crystal	symmetry	system	theory	surface energy per unit area [J/m²]
Pt2Cu	I4/mmm	(110) surface	ML-r2SCAN	1.86
radium calcium oxide RaCa2O3	P-3m1	(10-13) facet	ML-r2SCAN	0.50
Ca3Se2S	Cc	(101) surface	ML-r2SCAN+rVV10	0.59
V-Ga compound VGa3	Pm-3m	(111) facet	ML-r2SCAN	0.78